Estimated by a model fitted to DFT

## α-quartz SiO2, C-on-Si substitution immediately neighbouring one Ca atom in place of a host Si atom
estimated HSE06 results
remark: shallow levels aren't counted
thermodynamic -1/-2 level above the valence band: 3.45 eV